Values estimated by a neural network for possibly hypothetical materials (not calculations).

When Ir₅In₂Sn₅ (I4mm, No. 107) is calculated with ML-r2SCAN, the density of states at the Fermi level is 0.45 per eV per atom.
When CsAl₂Cd₁₃ (I4/m, No. 87) is calculated with ML-r2SCAN, the density of states at the Fermi level is 0.27 per eV per atom.
When La₃Sc₂Ag (P4/mmm, No. 123) is calculated with ML-r2SCAN, the density of states at the Fermi level is 1.0 per eV per atom.
We ran ML-r2SCAN on Ba7ScAl12Pd2 (R3m) and found that its density of states at the Fermi level is 0.46 per eV per atom.
We ran ML-r2SCAN on YRuRhB₂ (I4̄m2, No. 119) and found that its density of states at the Fermi level is 0.15 per eV per atom.
We ran ML-r2SCAN on MgAuZn₅ (Pnma, No. 62) and found that its density of states at the Fermi level is 0.23 per eV per atom.
When Dy₂Ru₂BeSi₃ (R3̄m, No. 166) is calculated with ML-r2SCAN, the density of states at the Fermi level is 0.44 per eV per atom.
When Ca2Y9Mg3Pd6Ru2 (P-6m2) is calculated with ML-r2SCAN, the density of states at the Fermi level is 0.59 per eV per atom.
When Y₂Ti₂CoSi₃ (P4/mmm, No. 123) is calculated with ML-r2SCAN, the density of states at the Fermi level is 0.53 per eV per atom.
When Ca₆Mn₆ZnPt (P2/m, No. 10) is calculated with ML-r2SCAN, the density of states at the Fermi level is 0.63 per eV per atom.
When Er₄NiGa₁₂ (Im3̄m, No. 229) is calculated with ML-r2SCAN, the density of states at the Fermi level is 0.18 per eV per atom.
When Sc₉MnNi₃SnRu (R3m, No. 160) is calculated with ML-r2SCAN, the density of states at the Fermi level is 0.66 per eV per atom.
We ran ML-r2SCAN+U on AlFeCu₄Mo₃Ir₃O₁₉ (P1, No. 1) and found that its density of states at the Fermi level is 0.17 per eV per atom.
We ran ML-r2SCAN+rVV10 on La₄Cr₃Se (P2/c, No. 13) and found that its density of states at the Fermi level is 0.58 per eV per atom.
We ran ML-r2SCAN+rVV10 on V5Se4S4 (P-1) and found that its density of states at the Fermi level is 0.20 per eV per atom.
We ran ML-r2SCAN+rVV10 on La₄PAs₂Cs (P2/m, No. 10) and found that its density of states at the Fermi level is 0.50 per eV per atom.